Estimates, from a fitted model

# ML-estimated band gap [eV]; ML-estimated enthalpy of formation [eV/atom]; ML-estimated static dielectric constant; ML-estimated Debye temperature Θ_D [K]; ML-estimated incompressibility [GPa]
KSe3Ta | 0.70, -1.08, 28, 160, 28
H2I2O6Zn | 3.9, -0.81, 7.8, 239, 30
Ho0.72Lu0.28O4V | 3.7, -3.17, 11, 414, 140
Mn2SiP4S14 | 2.9, -0.55, 7.8, 250, 25
Sn0.9In0.1O2 | 3.9, -1.96, 13, 520, 200
AgLaMgP2 | 1.0, -0.97, 24, 317, 67
Al2Li3P3 | 2.5, -0.85, 11, 532, 55
ErAlO2 | 1.9, -3.09, 15, 405, 130
Ir0.6825Rh0.2275Se2 | 0.65, -0.42, 18, 240, 120
Ca2Ge2MnO7 | 3.7, -2.54, 11, 369, 90
ZrTe0.74Se1.26 | 0.55, -1.33, 36, 203, 35
Zr0.99Ce0.01PN3 | 3.1, -1.18, 18, 629, 180
BiOBr0.2I0.8 | 1.7, -1.02, 39, 151, 39
Ag3Cl6InLa4O24 | 4.4, -1.28, 9, 266, 51
Li2CaGeO1.6S2.4 | 4.2, -1.88, 10, 397, 55
PdRb2Se10 | 1.5, -0.43, 11, 157, 17
CuNaS4Y2 | 2.2, -1.86, 13, 316, 62
Ba2As1.49Bi0.51Se5 | 1.2, -1.15, 28, 190, 33
KIn0.9Cs0.1Te2 | 1.8, -0.83, 10, 146, 17
AgLaTe2 | 1.2, -1.18, 18, 188, 45
GeSiTe3 | 0.8, -0.16, 21, 164, 28
In0.11Ga1.89CdS4 | 3.4, -0.88, 9, 277, 46
ClCu3IS2 | 1.6, -0.37, 8, 208, 41
Na2Hg3(SnTe4)2 | 0.9, -0.37, 18, 120, 21
FeI2O6 | 2.3, -0.69, 11, 261, 42
Sr2Ni0.93Mg0.07WO6 | 3.2, -2.65, 17, 423, 150
CsHoCdO3 | 3.7, -2.44, 15, 272, 80
YBaCo2.49Fe1.51O7 | 1.5, -2.18, 15, 389, 120
Mg3Rb2Se4 | 3.6, -1.51, 9, 209, 26
Re0.9W0.1O2 | 0.8, -1.60, 27, 481, 270
Co2FeLaO6 | 1.1, -2.06, 18, 454, 160
Cs0.9Li0.1SbTe2 | 0.49, -0.58, 25, 128, 17